crystal  symmetry  functional  sunlight absorbed by an opaque piece [%]
Hf$_2$Ge$_3$Al$_3$  Pmmm, #47  ML-r²SCAN  28.4
Sr$_3$Mg$_3$Zn$_2$Ag$_3$Rh  Pmmm, #47  ML-r²SCAN  28.2
Cu$_2$LaAu  P4/nmm, #129  ML-r²SCAN+rVV10  37.2
Sc$_2$TeSe  P6$_3$/mmc, #194  ML-r²SCAN  50.0
CaRu$_3$SiGe  P$\bar{6}$m2, #187  ML-r²SCAN  36.7
Ho2Pt8B  Pm  ML-r²SCAN  39.2
Lu$_2$IrCu  P2$_1$/m, #11  ML-r²SCAN  42.0
TiNb$_2$Mo$_2$  Cmcm, #63  ML-r²SCAN  32.3
Ce$_2$Rh$_4$ZnP$_3$  P$\bar{4}$m2, #115  ML-r²SCAN  46.3
Y$_2$Ni$_3$Au$_2$  C2/m, #12  ML-r²SCAN  40.0
MoMn$_4$Au$_5$  P4/mmm, #123  ML-r²SCAN  36.0
Pt5Sc2Ga  Pbam  ML-r²SCAN  42.6